These calculated values have been blurred a little, so none is exact.

Modelling hydrogen at an interstitial site next to the oxygen self-interstitial (Hᵢ–Oᵢ) in cubic Y₂O₃ (Ia-3) with approximate HSE06, one finds that the metastable (+/0) thermodynamic transition level above the valence band edge is about 1.70 eV.
Evaluating the ΔE_m for 3D migration for aluminum diffusing interstitially in zinc-blende GaP (charge state +1) with approximate r2SCAN gives 1.4 eV.
The approximate r2SCAN result for the lowest energy found at a separation of 3.57 Å relative to the nearest-neighbor pair (charge state +1) of a lanthanum atom occupying a hafnium lattice site next to a vacancy on the oxygen sublattice (LaHf–VO) in baddeleyite-type HfO₂ is 0.87 eV.
For a vertical PbI₂/ZrSe₃ heterostructure of monolayers, the conduction band step from ZrSe₃ to PbI₂ expected from approximate r2SCAN+rVV10 with HSE06 band edges is 0.13 eV.
Checked the approximate r2SCAN segregation energy normalized by the number of defects for a Σ17(410) cobalt grain boundary with fluorine atoms occupying interstices 1 and 3 and got -2.6 eV.
At the approximate HSE06 level, the association energy (energy cost of separating the pair) for neutral defects for a carbon atom occupying a sulfur lattice site next to a nitrogen atom occupying a sulfur lattice site (CS–NS) in tungstenite (WS₂) (P6₃/mmc) is about 0.08 eV.
Checked the approximate HSE06 highest transition-state energy among solute hops for Ca migration by the vacancy mechanism in Sc2O3 (Ia-3, bixbyite, on Sc's site, paired with a vacancy of Sc, charge -4) (remark: The guest and the vacancy have formal charges of one sign, so they may repel, and be kept together only by the definition) and got about 2.4 eV.
The approximate HSE06 data give the energy to transfer the dopant from the Si₀.₅Ge₀.₅ interior to the interface for the Si₀.₅Ge₀.₅/Ge(001) heterojunction with O incorporated interstitially at the interface (1.55×10¹⁴ cm⁻²) (remark: the alloy is an ordered stand-in) as 0.1 eV.
If approximate r2SCAN+rVV10 with HSE06 band edges is used for a Fm-3m HgF₂(110)/Pnma SrTa₂O₆(100) stack, the resulting conduction band step from SrTa₂O₆ to HgF₂ is -3.6 eV.
The approximate r2SCAN+rVV10 with HSE06 band edges functional places the valence band step from TlBiS₂ to PtS₂ for a P-3m1 PtS₂(0001)/R-3m TlBiS₂(0001) stack at about -1.45 eV.
With approximate r2SCAN, the energy to transfer the dopant from the In₀.₅Ga₀.₅P interior to the interface for N in place of As or P at the interface of In0.5Ga0.5P on GaAs(001) (1.56×10¹⁴ per cm²) is 0.02 eV.
Entry for a P-4m2 InGaP₂(100) [zincblende (110)]/Fm-3m PbS(100) stack: approximate r2SCAN+rVV10 with HSE06 band edges valence band step from PbS to InGaP₂ = about 0.0 eV.
For the (0/-) thermodynamic transition level above the valence band edge of a boron atom occupying a silicon lattice site (BSi) in zircon-type HfSiO₄, approximate r2SCAN yields 0.51 eV.
We consider O-terminated diamond(110) covered by YGa₂ (remark: this method failed its lab check), for which the approximate r2SCAN with HSE06 band edges p-SBH is about 1.50 eV.
With approximate HSE06+SOC, the conduction band step from Hg₀.₃₇₅Zn₀.₆₂₅S₀.₆₈₇₅Te₀.₃₁₂₅ to Zn₀.₅Cd₀.₅S for the junction between Hg₀.₃₇₅Zn₀.₆₂₅S₀.₆₈₇₅Te₀.₃₁₂₅ and ZnCdS (50% Zn), (001) orientation, at the in-plane lattice constant of GaAs is about 0.6 eV.
The approximate r2SCAN result for the ΔE_m for 3D migration of vanadium diffusing interstitially in rock-salt MgO (charge state +3, unpaired electrons: 2) (remark: In r2SCAN a form with the displaced host atom further from the guest, or the host further rearranged, lies up to 0.7 eV below the lowest compact form) is 0.60 eV.
Method: approximate HSE06; property: E_seg (from bulk Si); structure: the Si₀.₇₅Ge₀.₂₅/Si(110) heterojunction with Mg on an interfacial Ge or Si site (1.19×10¹⁴ cm⁻²) (remark: another sort of site lies lower; the alloy is an ordered stand-in); value: -0.24 eV.
